{"formula": "C11H14N2O2", "sg": "P1, no. 1", "case": "(012) surface, from the bulk band edges", "xc": "ML-r²SCAN", "ionization potential [eV]": 5.65}
{"formula": "BiAl2Sb", "sg": "I-42d, no. 122", "case": "substitutional Mg impurity at the Al site", "xc": "ML-r²SCAN+rVV10 with HSE06 band edges", "remark": "further charges may be stable", "transition level above valence band (0/-1) [eV]": 0.02}
{"formula": "Bi2AlSe4Cl", "sg": "C2/c", "xc": "ML-r²SCAN+rVV10", "mean electron mass [electron masses]": 0.35}
{"formula": "AsTeBr", "sg": "P3m1", "xc": "ML-r²SCAN+rVV10", "bulk modulus [GPa]": 25.6}
{"formula": "Pd3Sn/aluminum arsenide (001) interface", "xc": "ML-r²SCAN", "interface energy [J/m²]": 0.54}
{"formula": "cadmium(0001) contact to ML MoSSe (Se side down)", "xc": "ML-r²SCAN+rVV10 with HSE06 band edges", "remark": "this method failed a lab check", "electron barrier [eV]": 0.49}
{"formula": "BiSr3Zr3", "sg": "Fd-3m, no. 227", "case": "diffusion of interstitial Sr, path: the easiest", "xc": "ML-r²SCAN on a learned potential's paths", "migration barrier [eV]": 0.31}
{"formula": "Zr5Pb3/Ga2AsSb(001) interface", "xc": "ML-r²SCAN", "interface energy [J/m²]": -0.40}
{"formula": "amorphous Hf67Si15Ta14La4 oxide", "xc": "ML-r²SCAN+rVV10", "remark": "a learned potential made the glass", "Young's modulus [GPa]": 122}
{"formula": "PbScInBr6", "sg": "P312", "xc": "ML-r²SCAN", "electronic permittivity by r2SCAN": 4.20}
{"formula": "amorphous W67Sc15Zr13Si5 oxide", "xc": "ML-r²SCAN+rVV10", "remark": "a learned potential made the glass", "Young's modulus [GPa]": 46.5}
{"formula": "BaCsAs3O9", "sg": "Pnma, no. 62", "case": "Ba on the Cs site", "xc": "ML-HSE", "remark": "further charges may be stable", "transition level above valence band (0/-1) [eV]": 4.13}
{"formula": "amorphous Y58Si34Sr8 oxynitride with 12% N", "xc": "an ML model of a learned potential", "density [g/cm³]": 4.36}
{"formula": "Cu2WV", "sg": "F-43m, no. 216", "xc": "ML-r²SCAN", "energy of formation [eV per atom]": 0.16}
{"formula": "β-AlGaO3/β-Al1.5Ga0.5O3 on β-Al0.25Ga1.75O3(001)", "xc": "an ML model of a dielectric-dependent hybrid + SOC", "remark": "this method failed a lab check", "electron barrier from the first layer into the second [eV]": 0.37}
{"formula": "lead(100) contact to ML MoSSe (Se side down)", "xc": "ML-r²SCAN+rVV10", "unrelaxed work of separation [J/m²]": 0.38}